PbZr₀.₅Ti₀.₅O₃/Ba₀.₅Sr₀.₅Hf₀.₂₅Ti₀.₇₅O₃ heterojunction grown on CaTiO₃(001) / an ML model of a dielectric-dependent hybrid+SOC (remark: this method failed a lab check) / hole barrier from PbZr₀.₅Ti₀.₅O₃ into Ba₀.₅Sr₀.₅Hf₀.₂₅Ti₀.₇₅O₃ 1.18 eV
LaInO₃/BiScO₃ heterojunction grown on Sr₀.₅Pb₀.₅Zr₀.₇₅Ge₀.₂₅O₃(001) / an ML model of a dielectric-dependent hybrid+SOC (remark: this method failed a lab check) / hole barrier from LaInO₃ into BiScO₃ -0.61 eV
Ca₀.₅Pb₀.₅HfO₃/SrHfO₃ heterojunction grown on SrSnO₃(001) / an ML model of a dielectric-dependent hybrid+SOC (remark: this method failed a lab check) / hole barrier from Ca₀.₅Pb₀.₅HfO₃ into SrHfO₃ 1.51 eV
β-Al0.75Ga1.25O3/β-Al0.5In0.25Ga1.25O3 on β-Al1.25Ga0.75O3(010) / an ML model of a dielectric-dependent hybrid+SOC (remark: this method failed a lab check) / hole barrier from β-Al₀.₇₅Ga₁.₂₅O₃ into β-Al₀.₅In₀.₂₅Ga₁.₂₅O₃ -0.13 eV
LaAl₀.₂₅Sc₀.₇₅O₃/SrHf₀.₇₅Ti₀.₂₅O₃ heterojunction grown on SrTiO₃(001) / an ML model of a dielectric-dependent hybrid+SOC (remark: this method failed a lab check) / hole barrier from LaAl₀.₂₅Sc₀.₇₅O₃ into SrHf₀.₇₅Ti₀.₂₅O₃ 0.35 eV
YScO₃/Ba₀.₅Sr₀.₅Sn₀.₂₅Ti₀.₇₅O₃ heterojunction grown on KNbO₃(001) / an ML model of a dielectric-dependent hybrid+SOC (remark: this method failed a lab check) / hole barrier from YScO₃ into Ba₀.₅Sr₀.₅Sn₀.₂₅Ti₀.₇₅O₃ -0.06 eV
K₀.₅Ag₀.₅NbO₃/LaGaO₃ heterojunction grown on SrTiO₃(001) / an ML model of a dielectric-dependent hybrid+SOC (remark: this method failed a lab check) / hole barrier from K₀.₅Ag₀.₅NbO₃ into LaGaO₃ 0.63 eV
La₀.₅Y₀.₅ScO₃/Y₀.₅Bi₀.₅ScO₃ heterojunction grown on NdAlO₃(001) / an ML model of a dielectric-dependent hybrid+SOC (remark: this method failed a lab check) / hole barrier from La₀.₅Y₀.₅ScO₃ into Y₀.₅Bi₀.₅ScO₃ -1.04 eV
BaHf₀.₂₅Ti₀.₇₅O₃/SrHf₀.₇₅Sn₀.₂₅O₃ heterojunction grown on SrTiO₃(001) / an ML model of a dielectric-dependent hybrid+SOC (remark: this method failed a lab check) / hole barrier from BaHf₀.₂₅Ti₀.₇₅O₃ into SrHf₀.₇₅Sn₀.₂₅O₃ 0.67 eV
KTaO3/SrHfO3 on YLuO3(001) / an ML model of a dielectric-dependent hybrid+SOC (remark: this method failed a lab check) / hole barrier from KTaO₃ into SrHfO₃ 0.36 eV
Y₀.₅Bi₀.₅ScO₃/KNbO₃ heterojunction grown on Ba₀.₅Pb₀.₅Sn₀.₅Ti₀.₅O₃(001) / an ML model of a dielectric-dependent hybrid+SOC (remark: this method failed a lab check) / hole barrier from Y₀.₅Bi₀.₅ScO₃ into KNbO₃ 0.61 eV
β-Al0.5In0.5GaO3/β-Al0.75Ga1.25O3 on β-Al0.75In0.25GaO3(−201) / an ML model of a dielectric-dependent hybrid+SOC (remark: this method failed a lab check) / hole barrier from β-Al₀.₅In₀.₅GaO₃ into β-Al₀.₇₅Ga₁.₂₅O₃ 0.51 eV
PbHf0.25Ti0.75O3/LaGa0.25Sc0.75O3 on LaAl0.25In0.75O3(001) / an ML model of a dielectric-dependent hybrid+SOC (remark: this method failed a lab check) / hole barrier from PbHf₀.₂₅Ti₀.₇₅O₃ into LaGa₀.₂₅Sc₀.₇₅O₃ 0.93 eV
SrTiO₃/PbSnO₃ heterojunction grown on BiAl₀.₇₅Lu₀.₂₅O₃(001) / an ML model of a dielectric-dependent hybrid+SOC (remark: this method failed a lab check) / hole barrier from SrTiO₃ into PbSnO₃ -0.46 eV
NaTaO₃/NaSbO₃ heterojunction grown on NaTaO₃(001) / an ML model of a dielectric-dependent hybrid+SOC (remark: this method failed a lab check) / hole barrier from NaTaO₃ into NaSbO₃ 0.45 eV
β-Al1.5In0.5O3/β-Al0.25In0.5Ga1.25O3 on β-Ga2O3(−201) / an ML model of a dielectric-dependent hybrid+SOC (remark: this method failed a lab check) / hole barrier from β-Al₁.₅In₀.₅O₃ into β-Al₀.₂₅In₀.₅Ga₁.₂₅O₃ -0.44 eV
SrSnO₃/SrZr₀.₇₅Hf₀.₂₅O₃ heterojunction grown on Ca₀.₅Pb₀.₅HfO₃(001) / an ML model of a dielectric-dependent hybrid+SOC (remark: this method failed a lab check) / hole barrier from SrSnO₃ into SrZr₀.₇₅Hf₀.₂₅O₃ -0.15 eV
LaAl₀.₅Sc₀.₅O₃/SrZr₀.₇₅Hf₀.₂₅O₃ heterojunction grown on LaGaO₃(001) / an ML model of a dielectric-dependent hybrid+SOC (remark: this method failed a lab check) / hole barrier from LaAl₀.₅Sc₀.₅O₃ into SrZr₀.₇₅Hf₀.₂₅O₃ 0.41 eV
β-AlGaO₃/β-(Al₀.₃₇₅Ga₀.₆₂₅)₂O₃ heterojunction grown on β-Al₀.₂₅Ga₁.₇₅O₃(010) / an ML model of a dielectric-dependent hybrid+SOC (remark: this method failed a lab check) / hole barrier from β-AlGaO₃ into β-Al₀.₇₅Ga₁.₂₅O₃ -0.03 eV
BaTiO₃/NaSbO₃ heterojunction grown on Y₀.₅Bi₀.₅ScO₃(001) / an ML model of a dielectric-dependent hybrid+SOC (remark: this method failed a lab check) / hole barrier from BaTiO₃ into NaSbO₃ 0.87 eV
β-Al0.5Ga1.5O3/β-Al1.25Ga0.75O3 on β-Al0.5Ga1.5O3(−201) / an ML model of a dielectric-dependent hybrid+SOC (remark: this method failed a lab check) / hole barrier from β-Al₀.₅Ga₁.₅O₃ into β-Al₁.₂₅Ga₀.₇₅O₃ 0.26 eV
Ba₀.₅Sr₀.₅ZrO₃/YLuO₃ heterojunction grown on Ba₀.₅Pb₀.₅SnO₃(001) / an ML model of a dielectric-dependent hybrid+SOC (remark: this method failed a lab check) / hole barrier from Ba₀.₅Sr₀.₅ZrO₃ into YLuO₃ -0.85 eV
NaSbO3/Ba0.5Sr0.5TiO3 on KTaO3(001) / an ML model of a dielectric-dependent hybrid+SOC (remark: this method failed a lab check) / hole barrier from NaSbO₃ into Ba₀.₅Sr₀.₅TiO₃ -0.88 eV
β-Al₁.₅In₀.₂₅Ga₀.₂₅O₃/β-AlIn₀.₂₅Ga₀.₇₅O₃ heterojunction grown on β-Ga₂O₃(2̄01) / an ML model of a dielectric-dependent hybrid+SOC (remark: this method failed a lab check) / hole barrier from β-Al₁.₅In₀.₂₅Ga₀.₂₅O₃ into β-AlIn₀.₂₅Ga₀.₇₅O₃ -0.14 eV